Estimates for ideal, clean interfaces

According to surrogate r²SCAN+rVV10, HfN (100) [Fm-3m] on top of Ca<sub>4</sub>Sb<sub>2</sub>O (001) [I4/mmm] (remark: this method failed a lab check: work of separation) has a work of separation of 0.8 J/m². According to surrogate r²SCAN+rVV10, PtTe<sub>2</sub> (0001) [P-3m1] on top of TaB<sub>2</sub> (10-12) [P6/mmm] has a work of separation of 1.6 J/m². At the surrogate r²SCAN+rVV10 level, SiO<sub>2</sub> (01-11) [P3<sub>2</sub>21] on top of RbCl (100) [Fm-3m] shows a work of separation of 0.4 J/m². According to surrogate r²SCAN+rVV10, FeAl<sub>6</sub> (001) [Cmcm] on top of Cu (111) [Fm-3m] has a work of separation of 2.9 J/m². At the surrogate r²SCAN+rVV10 level, TiRu (111) [Pm-3m] on top of Ta<sub>2</sub>Si (112) [I4/mcm] shows a work of separation of 4.4 J/m². At the surrogate r²SCAN+rVV10 level, Hf (10-10) [P6<sub>3</sub>/mmc] on top of NiSi (111) [Pnma] shows a work of separation of 4.3 J/m². According to surrogate r²SCAN+rVV10, Nb (110) [Im-3m] on top of Na<sub>2</sub>HgO<sub>2</sub> (001) [I4/mmm] (remark: this method failed a lab check: work of separation) has a work of separation of 4 J/m². At the surrogate r²SCAN+rVV10 level, ZrN (100) [Fm-3m] on top of YSi<sub>2</sub> (001) [I4<sub>1</sub>/amd] shows a work of separation of 1.9 J/m². According to surrogate r²SCAN+rVV10, YSi (010) [Cmcm] on top of ThRh<sub>3</sub> (111) [Pm-3m] has a work of separation of 2.8 J/m². At the surrogate r²SCAN+rVV10 level, Ba<sub>2</sub>CaWO<sub>6</sub> (101) [I4/m] on top of AlN (0001)A [P6<sub>3</sub>mc] shows a work of separation of 2.4 J/m². According to surrogate r²SCAN+rVV10, TiSi<sub>2</sub> (010) [Fddd] on top of SrCaGe (001) [Pnma] (remark: this method failed a lab check: work of separation) has a work of separation of 1.8 J/m². According to surrogate r²SCAN+rVV10, Zr<sub>2</sub>Ni (211) [I4/mcm] on top of Ni (100) [Fm-3m] has a work of separation of 4.5 J/m².